Estimates for ideal, clean interfaces

{"formula": "P4/nmm ZrSiS(001) on Fm-3m Ir(100)", "xc": "estimated r2SCAN+rVV10", "work of separation [J/m²]": 2.5}
{"formula": "film of GaPO4 (10-10) on MgNb2O6 (100)", "xc": "estimated r2SCAN+rVV10", "work of separation [J/m²]": 0.63}